Approximate values: calculated results with some random noise added.

For a system consisting of the complex formed by a H interstitial defect and Ge on a lattice site in diamond cubic silicon, the approximate hybrid DFT (HSE06) metastable transition level below conduction band (+1/0) is 0.6 eV.
The approximate hybrid DFT (HSE06) metastable transition level below conduction band (+3/+2) for the complex formed by Mg-site Na and O-site N in magnesia (MgO) (Fm-3m) is 5.83 eV.
This section concerns N on O's site next to Ta on Hf's site in HfZrO4 (Pc, an ordered alloy), whose metastable transition level below conduction band (-2/-3) in approximate hybrid DFT (HSE06) is 0.18 eV.
Approximate hybrid DFT (HSE06) | Ti-site Mg in rutile titania (remark: sensitive to the host's soft mode) | metastable transition level below conduction band (-1/-2) | 3.3 eV
Next is F on O's site next to N on O's site in wurtzite ZnO (P63mc), where approximate hybrid DFT (HSE06) puts the metastable transition level below conduction band (+3/+2) at 2.92 eV.
The predicted metastable transition level below conduction band (-1/-2) for O on F's site next to O on F's site in CaF2 (Fm-3m), using approximate hybrid DFT (HSE06), is about 4.66 eV.
The approximate hybrid DFT (HSE06) functional places the metastable transition level below conduction band (+1/0) for Hf on Al's site next to a vacancy of La in rhombohedral LaAlO3 (R-3c) (remark: the host may rearrange around Hf_Al–v_La(0)) at 5.07 eV.
The approximate hybrid DFT (HSE06) data give the metastable transition level below conduction band (+1/0) for the complex formed by a vacant Al site and Al-site Mg in rhombohedral lanthanum aluminum oxide (remark: the host may rearrange around Mg_Al–v_Al(0)) as 5.45 eV.
System: C on O's site next to interstitial H in HfO2 (Pca21); functional: approximate hybrid DFT (HSE06); metastable transition level below conduction band (-1/-2): about -0.1 eV.
If approximate hybrid DFT (HSE06) is used for the complex formed by In-site Zn and P-site C in zincblende indium(III) phosphide, the resulting metastable transition level below conduction band (+1/0) is 0.92 eV.
Entry for the complex formed by a vacant O site and Si-site Zr in quartz (silicon dioxide) (P3_221) (remark: Zr_Si–v_O(+2) may not be converged): approximate hybrid DFT (HSE06) metastable transition level below conduction band (+2/+1) = 3.58 eV.
Approximate hybrid DFT (HSE06) metastable transition level below conduction band (0/-1) for the complex formed by the O self-interstitial and the O self-interstitial in m-zirconium oxide (remark: O_i–O_i(0) is lower with its parts further apart): 2.45 eV.
In the case of the complex formed by a vacant O site and Y-site Ge in cubic yttrium(III) oxide (Ia-3), the metastable transition level below conduction band (0/-1) from approximate hybrid DFT (HSE06) is about 1.5 eV.
For a H interstitial defect in 4H-silicon carbide, approximate hybrid DFT (HSE06) gives the metastable transition level below conduction band (0/-1) as about 1.7 eV.
The approximate hybrid DFT (HSE06) value of the metastable transition level below conduction band (-2/-3) for the complex formed by Hf-site Sc and Hf-site Ga in ordered Hf0.5Zr0.5O2 (Pc, ordered alloy) is -0.1 eV.
According to approximate hybrid DFT (HSE06), the metastable transition level below conduction band (+1/0) for the complex formed by Al-site Hf and Al-site Ge in 2H-aluminum nitride equals 1.41 eV.
